# Neural-network predictions for possibly hypothetical materials

[ML-r²SCAN] SrLaCrRuO6 in P2_1, at a temperature of 300 K: isotopically pure lattice thermal conductivity = 4 W/m·K
[ML-r²SCAN+U] Mg2MnTiO6 in Pm, at a temperature of 300 K: isotopically pure lattice thermal conductivity = 10 W/m·K
[ML-r²SCAN+rVV10] Ag3TaTe4 in P-43m: average LTC at 300 K excluding isotope scattering, from r2SCAN Boltzmann transport calculations = 2.2 W/m·K
[ML-r²SCAN] Li4Cd(AlO3)2 in Pnnm, at a temperature of 300 K: isotopically pure lattice thermal conductivity = 6 W/m·K
[ML-r²SCAN+rVV10] Tl2SiF6 in R3: average LTC at 300 K excluding isotope scattering, from r2SCAN Boltzmann transport calculations = 0.6 W/m·K
[ML-r²SCAN+rVV10] Ag6PtS4 in Pnma, at a temperature of 300 K: isotopically pure lattice thermal conductivity = 0.5 W/m·K
[ML-r²SCAN] NaHg2InTe4 in I-4: average LTC at 300 K excluding isotope scattering, from r2SCAN Boltzmann transport calculations = 0.4 W/m·K
[ML-r²SCAN] Dy(SeO3)Br in Pnma, at a temperature of 300 K: isotopically pure lattice thermal conductivity = 1.6 W/m·K
[ML-r²SCAN] TiSnWO7 in P21/c: average LTC at 300 K excluding isotope scattering, from r2SCAN Boltzmann transport calculations = 5 W/m·K
[ML-r²SCAN] NpHfN2Te in P2_1/m, at a temperature of 300 K: isotopically pure lattice thermal conductivity = 8 W/m·K
[ML-r²SCAN+rVV10] HfAs2S2 in R-3m, at a temperature of 300 K: isotopically pure lattice thermal conductivity = 17 W/m·K
[ML-r²SCAN] Mg2ScNbO6 in R3, at a temperature of 300 K: isotopically pure lattice thermal conductivity = 8 W/m·K
[ML-r²SCAN+D4] GaSn6GeAsSe7S2 in Cm, temperature: 300: average LTC at 300 K excluding isotope scattering, from r2SCAN Boltzmann transport calculations = 1.1 W/m·K
[ML-r²SCAN+rVV10] Y3Cu3P4 in I-43d, temperature: 300: average LTC at 300 K excluding isotope scattering, from r2SCAN Boltzmann transport calculations = 3 W/m·K
[ML-r²SCAN] Ba3Sr3Cu6Ge7S13 in C2: average LTC at 300 K excluding isotope scattering, from r2SCAN Boltzmann transport calculations = 0.7 W/m·K
[ML-r²SCAN+U] Mn2Si2O7 in Fd-3m, at 300 K: isotopically pure lattice thermal conductivity = 5 W/m·K
[ML-r²SCAN] Na14Zn2O9 in C2/m, at a temperature of 300 K: isotopically pure lattice thermal conductivity = 2.4 W/m·K
[ML-r²SCAN] ZnAlPS in Pmc21, at 300 K: isotopically pure lattice thermal conductivity = 19 W/m·K
[ML-r²SCAN+rVV10] Hf2SeS3 in P-3m1, at a temperature of 300 K: isotopically pure lattice thermal conductivity = 9 W/m·K
[ML-r²SCAN] La2ScNb6Ag2RuO23 in P-1, at a temperature of 300 K: isotopically pure lattice thermal conductivity = 1.5 W/m·K
[ML-r²SCAN] Y2Pb2O5 in P4_2/m, at a temperature of 300 K: isotopically pure lattice thermal conductivity = 3.1 W/m·K
[ML-r²SCAN] Zn2BaO3 in Imm2, at 300 K: isotopically pure lattice thermal conductivity = 5 W/m·K
[ML-r²SCAN] Zn2TeS in I-42d: average LTC at 300 K excluding isotope scattering, from r2SCAN Boltzmann transport calculations = 14 W/m·K
[ML-r²SCAN] Sc2(HAsS3)3 in P6_3/m, at a temperature of 300 K: isotopically pure lattice thermal conductivity = 0.9 W/m·K